Estimates for ideal, clean interfaces

ML-predicted r2SCAN+rVV10 gives I4/mmm In(110) on Pm-3m Ba3SnO(100) a work of separation per unit area of 1.38 J m⁻².

ML-predicted r2SCAN+rVV10 gives P6/mmm ZrB2(0001) on P21/c Co2Al9(101) a work of separation per unit area of 4.18 J m⁻².

ML-predicted r2SCAN+rVV10 gives Mo$_3$Ge (100) [Pm-3n]/TaON (100) [P2$_1$/c] (remark: this method failed a lab check: work of separation) a work of separation per unit area of 2.44 J m⁻².

ML-predicted r2SCAN+rVV10 predicts that Li (110) deposited on HfGeO$_4$ (001) (scheelite type) (remark: this method failed a lab check: a work of adhesion's change between two substrates) has an interface separation energy of 2.56 J m⁻².

ML-predicted r2SCAN+rVV10 predicts that Pm-3m LaPb3(110) on Pnnm Ti2Se(100) has a work of separation per unit area of 2.14 J m⁻².

ML-predicted r2SCAN+rVV10 predicts that Hf (0001) deposited on NbC (110) (rock salt type) (remark: this method has passed no lab check, and failed one on pairs that react) has an interface separation energy of 4.96 J m⁻².

ML-predicted r2SCAN+rVV10 predicts that AgCu$_2$PS$_4$ (010) [Pmn2$_1$]/CaH$_2$ (011) [Pnma] has a work of separation per unit area of 1.02 J m⁻².

ML-predicted r2SCAN+rVV10 gives TiAl(101) on B-ended AlB2(0001) (aluminium diboride structure) (remark: this method has passed no lab check, and failed one on pairs that react) an interface separation energy of 4.25 J m⁻².

ML-predicted r2SCAN+rVV10 gives MoB$_2$ (10-14) [R-3m]/Zn (0001) [P6$_3$/mmc] a work of separation per unit area of 2.07 J m⁻².

ML-predicted r2SCAN+rVV10 predicts that HoHg (111) [Pm-3m]/CoPt (101) [P4/mmm] has a work of separation per unit area of 3.4 J m⁻².

ML-predicted r2SCAN+rVV10 predicts that Fd-3m MgCu2(111) on Cmce Ga(111) has a work of separation per unit area of 2.6 J m⁻².

ML-predicted r2SCAN+rVV10 predicts that Ni (100) [Fm-3m]/Nb$_2$Se$_3$ (10-1) [P2$_1$/m] has a work of separation per unit area of 1.92 J m⁻².

ML-predicted r2SCAN+rVV10 gives V$_2$AlC (0001) [P6$_3$/mmc]/CuI (111)A [F-43m] (remark: this method failed a lab check: work of separation) a work of separation per unit area of 1.61 J m⁻².

ML-predicted r2SCAN+rVV10 gives BaTiO$_3$ (100) [P4mm]/Th$_2$N$_2$Te (102) [I4/mmm] a work of separation per unit area of 1.99 J m⁻².

ML-predicted r2SCAN+rVV10 predicts that MnGa (001) [P4/mmm]/DyCl$_3$ (001) [Cmcm] (remark: this method failed a lab check: work of separation) has a work of separation per unit area of 0.78 J m⁻².

ML-predicted r2SCAN+rVV10 gives Au (111) deposited on LaGaO$_3$ (100) (orthorhombic perovskite type) (remark: this method failed a lab check: a work of adhesion's change between two substrates) an interface separation energy of 0.83 J m⁻².

ML-predicted r2SCAN+rVV10 gives Cmmm BiTi8O7(010) on Pnma Sb2Se3(100) (remark: this method failed a lab check: work of separation) a work of separation per unit area of 0.63 J m⁻².

ML-predicted r2SCAN+rVV10 gives P63/mmc Be(0001) on R-3c Ga2O3(0001) (remark: this method failed a lab check: work of separation) a work of separation per unit area of 1.24 J m⁻².

ML-predicted r2SCAN+rVV10 gives Zr$_2$Si (101) [I4/mcm]/Zn (10-10) [P6$_3$/mmc] a work of separation per unit area of 2.86 J m⁻².

ML-predicted r2SCAN+rVV10 predicts that Ta$_2$Se (001) [P4/nmm]/Ti$_5$Se$_4$ (100) [I4/m] has a work of separation per unit area of 0.45 J m⁻².

ML-predicted r2SCAN+rVV10 predicts that TiSi$_2$ (010) [Fddd]/AlF$_3$ (11-20) [R-3c] (remark: this method failed a lab check: work of separation) has a work of separation per unit area of 0.66 J m⁻².

ML-predicted r2SCAN+rVV10 gives LiPd (10-10) [P-6m2]/ScPt$_3$ (100) [Pm-3m] a work of separation per unit area of 3.42 J m⁻².

ML-predicted r2SCAN+rVV10 predicts that Pd (111) [Fm-3m]/OsP$_2$ (010) [Pnnm] (remark: this method failed a lab check: work of separation) has a work of separation per unit area of 3.63 J m⁻².

ML-predicted r2SCAN+rVV10 gives CuAu (110) [P4/mmm]/Sr$_2$Sn (001) [Pnma] (remark: this method failed a lab check: work of separation) a work of separation per unit area of 1.85 J m⁻².

ML-predicted r2SCAN+rVV10 predicts that Pbcn BiVO4(010) on P4/nmm BaHBr(001) has a work of separation per unit area of 0.35 J m⁻².

ML-predicted r2SCAN+rVV10 gives Ti$_5$Se$_4$ (100) [I4/m]/Pt (111) [Fm-3m] a work of separation per unit area of 2.54 J m⁻².

ML-predicted r2SCAN+rVV10 predicts that Pd (001) deposited on Mo-terminated Mo$_3$Si (110) (A15 type) (remark: this method has passed no lab check, and failed one on pairs that react) has an interface separation energy of 4.7 J m⁻².

ML-predicted r2SCAN+rVV10 gives W (110) [Im-3m]/KTaO$_3$ (110) [Pm-3m] (remark: this method failed a lab check: work of separation) a work of separation per unit area of 1.79 J m⁻².

ML-predicted r2SCAN+rVV10 gives Fm-3m VN(100) on I-42d CuAlTe2(110) (remark: this method failed a lab check: work of separation) a work of separation per unit area of 0.75 J m⁻².

ML-predicted r2SCAN+rVV10 predicts that Cu$_2$ZnSiS$_4$ (010) [Pmn2$_1$]/CdSe (110) [F-43m] has a work of separation per unit area of 0.58 J m⁻².

ML-predicted r2SCAN+rVV10 gives CrB (111) [Cmcm]/Pt$_2$Si (101) [I4/mmm] a work of separation per unit area of 2.89 J m⁻².

ML-predicted r2SCAN+rVV10 gives Pm-3m Pd3Sn(110) on Pm-3m YPt3(110) a work of separation per unit area of 4.16 J m⁻².